# ML estimates for real and hypothetical materials (not simulated directly)

At the ML-r²SCAN+rVV10 level, TlI2Cl5 [P2_1] shows an atomisation energy per atom of 2.1 eV/atom.
At the ML-r²SCAN level, CaSe2Ga9 [P4/mmm] shows an atomisation energy per atom of 3.0 eV/atom.
At the ML-r²SCAN+rVV10 level, BiInGa2Se6 [C2/c] shows an atomisation energy per atom of 3.3 eV/atom.
At the ML-r²SCAN+rVV10 level, Na5Te2Cl [I4/mcm] shows an atomisation energy per atom of 2.7 eV/atom.
At the ML-r²SCAN level, Pt13Co15Fe6InEr [Pm] shows an atomisation energy per atom of 5.2 eV/atom.
According to ML-r²SCAN, Mg2Pt9Mn [P4/mmm] has an atomisation energy per atom of 5.4 eV/atom.
At the ML-r²SCAN+rVV10 level, Tl4CeTe4 [C2/m] shows an atomisation energy per atom of 3.3 eV/atom.
At the ML-r²SCAN level, Ra2PdPbO6 [R3m] shows an atomisation energy per atom of 4.3 eV/atom.
According to ML-r²SCAN, Mo3Co2Hf [P4/mmm] has an atomisation energy per atom of 5.4 eV/atom.
According to ML-r²SCAN+rVV10, Y3LaBa4Se8 [R-3m] has an atomisation energy per atom of 5.2 eV/atom.
At the ML-r²SCAN level, FrPH4 [Cmcm] shows an atomisation energy per atom of 2.4 eV/atom.
At the ML-r²SCAN level, PtPd3Ti2O6 [P-6m2] shows an atomisation energy per atom of 5.4 eV/atom.
According to ML-r²SCAN, Rh3PdLa3 [Imm2] has an atomisation energy per atom of 5.4 eV/atom.
According to ML-r²SCAN, Zr9N10 [P-4] has an atomisation energy per atom of 7.1 eV/atom.
According to ML-r²SCAN, Co6GeP2 [Immm] has an atomisation energy per atom of 4.6 eV/atom.
At the ML-r²SCAN level, Sn10Ca2Ba3 [C2/m] shows an atomisation energy per atom of 3.4 eV/atom.